# Approximate values from a learned model for real and hypothetical materials (not first-principles results)

ML-r²SCAN run on Mg3Ta12Ga5Ir10 (Pm, no. 6) finished: solar-weighted absorptance of an optically thick sample = 48 %
ML-r²SCAN run on Y3Sn4P4 (Immm, no. 71) finished: C33 = 127 GPa
ML-r²SCAN run on Ca3Ag2Pd9Au6 (I-42m) finished: minimum principal-axis bare plasma energy ħω_p,min = 3.6 eV
ML-r²SCAN+rVV10 run on Nb3Si(110) deposited on GdGaO3(110) finished: dipole-induced potential shift at the interface = 0.3 eV